Estimates, from a fitted model

Columns: ML-estimated a-axis lattice constant [Å]; ML-estimated volume per atom [Å³ per atom]; ML-estimated Young's modulus E [gigapascals]
rhombohedral YCsS2 (R-3m, #166) 4.074 28.7 69
hexagonal Ni3LiN (P6_3/mmc, #194) 4.043 10.41 145
rhombohedral ZnAuScO4 (R-3m, #166) 4.923 12.19 136
tetragonal AgNa2O2 (I4_1/amd, #141) 4.756 14.20 67
hexagonal Cd0.74Pb0.26I2 (P6_3mc, #186) 5.586 38.3 20.6
trigonal CdTa2Ca3O9 (P-3m1, #164) 5.517 12.80 175
cubic Ru3Sr2S9 (I23, #197) 8.66 19.27 95
tetragonal Ga2Rh2Ca (I4/mmm, #139) 4.653 18.20 95
tetragonal BGe2Sb (I-42d, #122) 5.515 19.81 143
cubic Er3Ge5Te12 (Ia-3d, #230) 9.36 30.1 44.7
hexagonal Co2KH9 (P6/mmm, #191) 5.875 9.30 43.8
cubic Hf7Gd4As6 (Im-3m, #229) 5.139 21.2 152
tetragonal Sm2GeZn2O7 (P-42_1m, #113) 7.95 12.97 143
cubic Rb8Sb44 (Pm-3n, #223) 10.27 36.2 28.6
tetragonal BaGd1.7Pr0.3FeO5 (P4/mbm, #127) 8.07 14.40 145
tetragonal Ga2Ni2Sr (P4/nmm, #129) 4.295 18.67 78
tetragonal SnKBO4 (I-4, #82) 6.190 13.66 89
cubic Hf11Ca2 (Pm-3, #200) 6.091 23.8 113
AlHg2 (P6/mmm) 4.418 20.6 35.6
PrRuSb (P4/nmm) 5.396 22.8 114
Rb2AgBiBr6 (Fm-3m) 11.20 35.2 21.7
tetragonal Mn3Sr2P2O2 (I4/mmm, #139) 4.063 16.71 119
F6Rb2Ti (P-3m1) 6.116 16.33 37.1
Lu0.44Y0.56FeO3 (P63cm) 6.67 12.13 197
tetragonal WTi2O6 (P4_2/mnm, #136) 4.504 10.69 265
tetragonal Dy2Rh0.0388Ni1.9012Cd (P4/mbm, #127) 7.58 19.93 91
DyCo2Sn2 (I4/mmm) 4.201 18.88 132
rhombohedral TlYSe2 (R-3m, #166) 4.139 28.5 60
tetragonal Si3Mn2 (I4/mmm, #139) 4.582 12.04 294
cubic Li2GeIr (Fm-3m, #225) 6.182 13.13 104
MoCo2 (Fd-3m) 6.031 12.22 301
tetragonal Co2Ga2La (I4/mmm, #139) 4.025 17.64 109